These calculated values have been blurred a little, so none is exact

crystal; symmetry; case; functional; remark; result
hexagonal GaN; -; Mg on Ga's site next to interstitial F; approximate HSE06; Mg_Ga–F_i can rearrange into a lower defect; thermodynamic charge transition level (-1/-2) from the valence band 1.46 eV
baddeleyite (ZrO2); -; Mg on Zr's site next to Nb on Zr's site; approximate HSE06; -; position of the -2/-3 level above the VBM 4.7 eV
monoclinic HfO2; P21/c; Nb_Hf substitutional defect and the Y-on-Hf substitution side by side; approximate HSE06; -; ε(0/-1) − E_V 3.91 eV
zircon, ZrSiO4; -; V_O-V_Zr complex; approximate HSE06; -; ε(0/-2) referenced to the valence band edge 1.86 eV
α-Al2O3; -; complex of Hf on the Al sublattice and one H atom in an interstitial position at nearest-neighbour separation; approximate HSE06; -; transition level for +2/0 relative to the VBM 4.37 eV
Hf0.5Zr0.5O2 in hafnia's polar orthorhombic form, with Hf and Zr in alternate (001) planes; -; Al on Zr's site next to Y on Zr's site; approximate HSE06; the host may rearrange around Al_Zr–Y_Zr(+1); thermodynamic charge transition level (+1/0) from the valence band 0.98 eV
bulk hexagonal BN; -; nearest-neighbour pair of a single H interstitial and the H interstitial; approximate HSE06; -; transition level above valence band (0/-2) 4.95 eV
monoclinic Ga2O3; -; complex of a Fe_Ga substitution and indium in place of one gallium atom; approximate HSE06; -; +1/0 thermodynamic level (from VBM) 0.42 eV
4H-SiC; -; missing silicon atom beside sulfur on the carbon site; approximate HSE06; S_C–v_Si can rearrange into a lower defect; energy of the 0/-1 transition above the valence band top 1.8 eV
c-Si; -; Zn atom occupying a Si site next to interstitial C; approximate HSE06; "Zn_Si–C_i(0) can rearrange into a lower defect; Zn_Si–C_i(0) has rearranged away from the named sites; the host may rearrange around Zn_Si–C_i(0); Zn_Si–C_i can rearrange into a lower defect"; transition level above valence band (0/-1) 0.92 eV
hexagonal La2O3; P-3m1; first-neighbour pair formed by the N_O substitutional defect and the O monovacancy; approximate HSE06; "N_O–v_O(+6) has rearranged away from the named sites; N_O–v_O(+6) may not be converged; a level of N_O–v_O may be missing"; transition level above valence band (+6/+4) 1.44 eV
bixbyite In2O3; -; tin replacing an indium atom next to a missing indium atom; approximate HSE06; the host may rearrange around Sn_In–v_In(+1); thermodynamic charge transition level (+1/-2) from the valence band 1.51 eV
rhombohedral LaAlO3; -; V_La-V_O complex; approximate HSE06; -; E(-1/-2) − E_VBM 4.31 eV
zinc-blende GaAs; -; Cu atom occupying a Ga site beside Be in place of one Ga atom; approximate HSE06; -; -2/-3 ionization level above the VBM 0.91 eV